Surrogate-model predictions

| formula | functional | remark | work of separation [J m⁻²] |
|---|---|---|---|
| Pnnm NiSb2(101) on Pnma Ir2Si(001) | estimated r2SCAN+rVV10 | - | 2.3 |
| Ca(001) in contact with Nb2C(01−11) | estimated r2SCAN+rVV10 | this method has passed no lab check, and failed one on pairs that react | 1.9 |
| HgF2(100) (Fm-3m) grown on V2MoO8(010) (Cmm2) | estimated r2SCAN+rVV10 | - | 0.9 |
| TaAs2(20-1) (C2/m) grown on Ni(111) (Fm-3m) | estimated r2SCAN+rVV10 | - | 3.2 |
| Fm-3m NbC(100) on P-1 HfZrO4(110) [baddeleyite (110)] | estimated r2SCAN+rVV10 | this method failed a lab check: work of separation | 1.2 |
| HoTl(110) (Pm-3m) grown on MgO2H2(0001) (P-3m1) | estimated r2SCAN+rVV10 | this method failed a lab check: work of separation | 0.7 |
| NbN(10-10) (P-6m2) grown on K2SiF6(111) (Fm-3m) | estimated r2SCAN+rVV10 | this method failed a lab check: work of separation | 0.3 |
| BaMoO4(001) (I41/a) grown on Ga2AsP(001) (P-4m2) [zincblende (100)] | estimated r2SCAN+rVV10 | - | 0.9 |
| TiN(100) (Fm-3m) grown on NiF2(110) (P42/mnm) | estimated r2SCAN+rVV10 | this method failed a lab check: work of separation | 0.9 |
| P63/mmc Ho(0001) on Fm-3m Mg2Si(110) | estimated r2SCAN+rVV10 | this method failed a lab check: work of separation | 2.1 |
| LaS(100) (Fm-3m) grown on Ba2CaWO6(112) (I4/m) | estimated r2SCAN+rVV10 | this method failed a lab check: work of separation | 1.3 |
| Nb3Si2(111) (P4/mbm) grown on BaGeO3(001) (P212121) | estimated r2SCAN+rVV10 | this method failed a lab check: work of separation | 1.6 |
| Fm-3m HfC(100) on Cmcm CrB(010) | estimated r2SCAN+rVV10 | - | 3.8 |
| Cmcm TaB(001) on Pnma Ca2Si(100) | estimated r2SCAN+rVV10 | this method failed a lab check: work of separation | 2.1 |
| LaMg3(100) (Fm-3m) grown on Fe3O4(100) (Fd-3m) | estimated r2SCAN+rVV10 | - | 2.2 |
| NdPt2(100) (Fd-3m) grown on Sr2TiO4(001) (I4/mmm) | estimated r2SCAN+rVV10 | this method failed a lab check: work of separation | 1.7 |
| PtSb(10-11) (P63/mmc) grown on CuGaSe2(110) (I-42d) | estimated r2SCAN+rVV10 | this method failed a lab check: work of separation | 1.1 |
| Au(001) in contact with B-terminated MgB2(0001) | estimated r2SCAN+rVV10 | this method has passed no lab check, and failed one on pairs that react | 2.9 |
| ThTe(110) (Pm-3m) grown on CdSe(110) (F-43m) | estimated r2SCAN+rVV10 | this method failed a lab check: work of separation | 1.1 |
| Fm-3m Au(110) on P63/mmc Mg(10-10) | estimated r2SCAN+rVV10 | - | 2.8 |
| Sc3InN(100) (Pm-3m) grown on Nb2Se3(10-1) (P21/m) | estimated r2SCAN+rVV10 | - | 1.7 |
| Fddd TiSi2(010) on Pm-3m Ti3InN(100) | estimated r2SCAN+rVV10 | - | 3.3 |
| WN(0001) (P-6m2) grown on TaGe2(10-11) (P6222) | estimated r2SCAN+rVV10 | - | 4.5 |
| BaMoO4(001) (I41/a) grown on Co3O4(100) (Fd-3m) | estimated r2SCAN+rVV10 | - | 1.5 |
| RuAs2(101) (Pnnm) grown on ZnCl2(010) (Pna21) | estimated r2SCAN+rVV10 | - | 0.9 |
| Mg2Si(110) (Fm-3m) grown on BaS(100) (Fm-3m) | estimated r2SCAN+rVV10 | - | 0.5 |
| TaB(111) (Cmcm) grown on PdSb2(111) (Pa-3) | estimated r2SCAN+rVV10 | - | 3 |
| AgCuS(001) (Cmcm) grown on Xe(111) (Fm-3m) | estimated r2SCAN+rVV10 | - | 0.2 |
| PdCu3(100) (Pm-3m) grown on NbP(103) (I41md) | estimated r2SCAN+rVV10 | - | 3 |
| AuSn(0001) (P63/mmc) grown on ZrTe(10-10) (P-6m2) | estimated r2SCAN+rVV10 | - | 1.1 |
| FePt(100) (P4/mmm) grown on YFeO3(100) (Pnma) | estimated r2SCAN+rVV10 | this method failed a lab check: work of separation | 2.3 |
| P63/mmc Mg(10-10) on Cmc21 Bi2SiO5(110) | estimated r2SCAN+rVV10 | this method failed a lab check: work of separation | 1.9 |